Task: estimate the ML-r2SCAN with HSE06's shift result for a-Si<sub>20.7</sub>Ge<sub>9.2</sub>P<sub>3</sub>O<sub>67.2</sub> (remark: a learned potential made the glass; this method failed a lab check).
Answer: predicted optical band gap (Tauc) 5.91 eV

Q: What does ML-r2SCAN with HSE06's shift give for a-La<sub>47</sub>O<sub>18</sub>N<sub>35</sub> (remark: a learned potential made the glass; this method failed a lab check)?
A: The predicted optical band gap (Tauc) is 2.49 eV.

Task: estimate the ML-r2SCAN with HSE06's shift result for a-Hf<sub>18.7</sub>Zr<sub>8</sub>Ti<sub>6.7</sub>O<sub>66.7</sub> (remark: a learned potential made the glass; this method failed a lab check).
Answer: predicted optical band gap (Tauc) 4.37 eV

Q: What does ML-r2SCAN with HSE06's shift give for amorphous indium-germanium-selenium-sulfur (7 at.% In, 20 at.% Ge, 7 at.% Se and 66 at.% S) (remark: a learned potential made the glass; this method failed a lab check)?
A: The predicted optical band gap (Tauc) is 2.28 eV.

Task: estimate the ML-r2SCAN with HSE06's shift result for a-W<sub>5</sub>Hf<sub>2</sub>Se<sub>3</sub> (remark: a learned potential made the glass; this method failed a lab check).
Answer: predicted optical band gap (Tauc) 2.49 eV

Task: estimate the ML-r2SCAN with HSE06's shift result for amorphous indium-silicon-tellurium (15 at.% In, 29 at.% Si and 56 at.% Te) (remark: a learned potential made the glass; this method failed a lab check).
Answer: predicted optical band gap (Tauc) 1.05 eV

Task: estimate the ML-r2SCAN with HSE06's shift result for amorphous Al41Hf39Si20 oxynitride with 10% N (remark: a learned potential made the glass; this method failed a lab check).
Answer: predicted optical band gap (Tauc) 4.97 eV

Task: estimate the ML-r2SCAN with HSE06's shift result for amorphous Hf47Si38Al15 oxynitride with 50% N (remark: a learned potential made the glass; this method failed a lab check).
Answer: predicted optical band gap (Tauc) 3.84 eV

Q: What does ML-r2SCAN with HSE06's shift give for a-Te<sub>18.9</sub>In<sub>14.3</sub>Ti<sub>2.5</sub>O<sub>64.3</sub> (remark: a learned potential made the glass; this method failed a lab check)?
A: The predicted optical band gap (Tauc) is 3.61 eV.

Q: What does ML-r2SCAN with HSE06's shift give for a-Ta<sub>14.2</sub>Ge<sub>13.6</sub>Hf<sub>3.1</sub>O<sub>69</sub> (remark: a learned potential made the glass; this method failed a lab check)?
A: The predicted optical band gap (Tauc) is 5.01 eV.

Q: What does ML-r2SCAN with HSE06's shift give for a-La<sub>48.5</sub>O<sub>8.7</sub>N<sub>42.7</sub> (remark: a learned potential made the glass; this method failed a lab check)?
A: The predicted optical band gap (Tauc) is 2.47 eV.

Task: estimate the ML-r2SCAN with HSE06's shift result for a-Zr<sub>23.4</sub>Al<sub>6.9</sub>Hf<sub>4.1</sub>O<sub>65.5</sub> (remark: a learned potential made the glass; this method failed a lab check).
Answer: predicted optical band gap (Tauc) 5.21 eV

Q: What does ML-r2SCAN with HSE06's shift give for a-Ta<sub>24.3</sub>Zr<sub>5</sub>O<sub>70.7</sub> (remark: a learned potential made the glass; this method failed a lab check)?
A: The predicted optical band gap (Tauc) is 4.69 eV.

Task: estimate the ML-r2SCAN with HSE06's shift result for a-Bi<sub>27.1</sub>Al<sub>5.4</sub>Ge<sub>4.7</sub>Ti<sub>1.6</sub>O<sub>61.2</sub> (remark: a learned potential made the glass; this method failed a lab check).
Answer: predicted optical band gap (Tauc) 3.40 eV

Q: What does ML-r2SCAN with HSE06's shift give for a-Nb<sub>24.2</sub>Ta<sub>3.2</sub>Hf<sub>1.4</sub>O<sub>71.2</sub> (remark: a learned potential made the glass; this method failed a lab check)?
A: The predicted optical band gap (Tauc) is 4.18 eV.

Task: estimate the ML-r2SCAN with HSE06's shift result for amorphous In71Ge16Ti13 oxide (remark: a learned potential made the glass; this method failed a lab check).
Answer: predicted optical band gap (Tauc) 2.86 eV

Q: What does ML-r2SCAN with HSE06's shift give for a-Si<sub>17.3</sub>B<sub>15.2</sub>P<sub>2.8</sub>O<sub>64.6</sub> (remark: a learned potential made the glass; this method failed a lab check)?
A: The predicted optical band gap (Tauc) is 8.07 eV.

Q: What does ML-r2SCAN with HSE06's shift give for amorphous Ta76Sn24 oxide (remark: a learned potential made the glass; this method failed a lab check)?
A: The predicted optical band gap (Tauc) is 4.48 eV.

Task: estimate the ML-r2SCAN with HSE06's shift result for a-Ti<sub>41.3</sub>O<sub>11.2</sub>N<sub>47.6</sub> (remark: a learned potential made the glass; this method failed a lab check).
Answer: predicted optical band gap (Tauc) 2.78 eV

Q: What does ML-r2SCAN with HSE06's shift give for a-Ti<sub>17.4</sub>Nb<sub>6.8</sub>Hf<sub>4.8</sub>Zr<sub>3.2</sub>O<sub>67.8</sub> (remark: a learned potential made the glass; this method failed a lab check)?
A: The predicted optical band gap (Tauc) is 4.12 eV.

Task: estimate the ML-r2SCAN with HSE06's shift result for a-Si<sub>26.6</sub>B<sub>5</sub>Sr<sub>3.9</sub>O<sub>64.5</sub> (remark: a learned potential made the glass; this method failed a lab check).
Answer: predicted optical band gap (Tauc) 7.04 eV

Q: What does ML-r2SCAN with HSE06's shift give for a-Ta<sub>19.7</sub>Sr<sub>8.8</sub>Al<sub>5.4</sub>O<sub>66.1</sub> (remark: a learned potential made the glass; this method failed a lab check)?
A: The predicted optical band gap (Tauc) is 4.96 eV.

Task: estimate the ML-r2SCAN with HSE06's shift result for amorphous indium-germanium-selenium (31 at.% In, 37 at.% Ge and 32 at.% Se) (remark: a learned potential made the glass; this method failed a lab check).
Answer: predicted optical band gap (Tauc) 0.35 eV

Task: estimate the ML-r2SCAN with HSE06's shift result for a-Hf<sub>26</sub>Si<sub>5.2</sub>Zr<sub>3.5</sub>O<sub>57.5</sub>N<sub>7.8</sub> (remark: a learned potential made the glass; this method failed a lab check).
Answer: predicted optical band gap (Tauc) 4.37 eV

Q: What does ML-r2SCAN with HSE06's shift give for amorphous germanium-arsenic-selenium (27 at.% Ge, 30 at.% As and 43 at.% Se) (remark: a learned potential made the glass; this method failed a lab check)?
A: The predicted optical band gap (Tauc) is 1.16 eV.

Q: What does ML-r2SCAN with HSE06's shift give for amorphous Ge23As24Ga7Se46 (remark: a learned potential made the glass; this method failed a lab check)?
A: The predicted optical band gap (Tauc) is 1.18 eV.

Q: What does ML-r2SCAN with HSE06's shift give for amorphous Ta56Mg28Al9Nb7 oxide (remark: a learned potential made the glass; this method failed a lab check)?
A: The predicted optical band gap (Tauc) is 4.69 eV.

Task: estimate the ML-r2SCAN with HSE06's shift result for amorphous silver-germanium-sulfur (79 at.% Ag, 5 at.% Ge and 16 at.% S) (remark: a learned potential made the glass; this method failed a lab check).
Answer: predicted optical band gap (Tauc) 1.66 eV

Q: What does ML-r2SCAN with HSE06's shift give for amorphous germanium-silicon-tellurium (20 at.% Ge, 61 at.% Si and 19 at.% Te) (remark: a learned potential made the glass; this method failed a lab check)?
A: The predicted optical band gap (Tauc) is 0.86 eV.

Q: What does ML-r2SCAN with HSE06's shift give for amorphous arsenic-tellurium-selenium-sulfur (22 at.% As, 44 at.% Te, 6 at.% Se and 28 at.% S) (remark: a learned potential made the glass; this method failed a lab check)?
A: The predicted optical band gap (Tauc) is 0.85 eV.

Q: What does ML-r2SCAN with HSE06's shift give for a-Te<sub>21.7</sub>Ti<sub>12.2</sub>O<sub>62.8</sub>N<sub>3.3</sub> (remark: a learned potential made the glass; this method failed a lab check)?
A: The predicted optical band gap (Tauc) is 3.44 eV.

Q: What does ML-r2SCAN with HSE06's shift give for a-P<sub>19.8</sub>Hf<sub>8.1</sub>Si<sub>2.1</sub>O<sub>70</sub> (remark: a learned potential made the glass; this method failed a lab check)?
A: The predicted optical band gap (Tauc) is 6.61 eV.